About these data: all values are estimated by a machine-learned model of the named method and are neither calculated nor measured. Some random noise has been added.

When a defect pair in bulk 2H-MoS2 with Zr occupying one Mo site next to interstitial Fe (remark: all defects neutral) is treated with surrogate HSE06, the defect-defect binding energy is 1.34 eV.
We report the surrogate r2SCAN segregation energy (best interface site versus semiconductor bulk, negative values favour pile-up) for a substitutional Se atom at the interface that SiGe(110) forms with NiSi (MnP type) (remark: an idealized interface) as about -1.6 eV.
Based on surrogate r2SCAN+rVV10, the interfacial work of separation (both surfaces relaxed, impurity retained by the one that binds it more strongly) for VSi2(11-21) (C40 structure) coated with NiAl(110), with Si at 8.6 atoms per nm² at the boundary (remark: this method has passed no lab check, and failed one on pairs that react) is estimated at about 2.2 J/m2.
We consider rock salt-type BaO(001) covered first with 3.9e14 B atoms per square centimetre and then with Co(0001) (remark: this method failed a lab check: a work of adhesion's change between two substrates), for which the surrogate r2SCAN+rVV10 interfacial work of separation (both surfaces relaxed, impurity retained by the one that binds it more strongly) is 2.9 J/m².
The value we adopt for the surrogate r2SCAN dopant segregation energy of an extra Ag atom between lattice sites at an interface site in the Ni3Ge/Si(001) stack (remark: an idealized interface) is about -1.4 eV.
If surrogate r2SCAN is used for the C-on-Si substitution located at the Si(001)/Sb (arsenic type) boundary (remark: an idealized interface), the resulting interfacial segregation energy (energy at the preferred interface site, taking the semiconductor interior as zero) is about 0.43 eV.
Result for the 1NN complex of the Al-on-Si substitution with Sb occupying one Si site in SiGe, ordered as zinc blende (the real alloy is random), surrogate HSE06 level, binding energy (neutral pair relative to its separate neutral parts, positive if bound): about 1.2 eV.
